Rough figures, taken from calculations and perturbed at random

formula & case & theory & remark & result \\
\hline
monoclinic HfO$_2$ & complex of a niobium-for-hafnium substitution and a hafnium vacancy & approximate HSE & Nb_Hf–v_Hf(-4) may not be converged; Nb_Hf–v_Hf can rearrange into a lower defect; v_Hf(-4) may not be converged & binding energy (positive if they attract) (Nb_Hf(0) + v_Hf(-4) → Nb_Hf–v_Hf(-4)) 0.3 eV \\
α-Al$_2$O$_3$ & complex of a chlorine-for-oxygen substitution and an aluminum vacancy & approximate HSE & Cl_O–v_Al(+2) can rearrange into a lower defect; Cl_O–v_Al can rearrange into a lower defect; the host may rearrange around v_Al(+1); v_Al can rearrange into a lower defect & binding energy (positive if they attract) (Cl_O(+1) + v_Al(+1) → Cl_O–v_Al(+2)) 2.8 eV \\